According to ML-DFT-r2SCAN, orthorhombic BaMg$_{2}$Ga$_{4}$ (Immm) has a B of 47 GPa.
At the ML-DFT-r2SCAN level, Ni6Mn5Sn (Immm) shows a resistivity scaling figure of merit ρλ for the best axis of 10.9 ×10⁻¹⁶ Ω m².
At the ML-r2SCAN+U and HSE06 level, MgMnSnO4 (Imma) shows an elastic stiffness constant C$_{12}$ of 80 GPa.
At the ML-r2SCAN+rVV10 with HSE06 band edges level, F on S's site in Cs4TeS (P4/mmm) (remark: further charges may be stable) shows a (+/0) donor level below the conduction band of 0.52 eV.